Bi₂Ni₂O₂ZrS in P4mm, no. 99 was studied in ML-r²SCAN, where its ΔEf equals -1.2 eV atom⁻¹. K₂AgYCl₆ in P2₁/c, no. 14 was studied in ML-r2SCAN+rVV10 (remark: without LO-TO splitting), where its highest-frequency Γ mode without LO–TO splitting equals 286 1/cm.